Within ML-r2SCAN+rVV10, the (102) surface of ordered Ga₀.₇₅Al₀.₂₅Sb in I4̄2m (from the bulk band edges) is found to have a VBM depth below vacuum of 4.75 eV.
Within ML-r2SCAN, amorphous 47.6SiO₂·22Ga₂O₃·30.5GeO₂ (remark: a learned potential made the glass) is found to have an ε(0) of 6.27.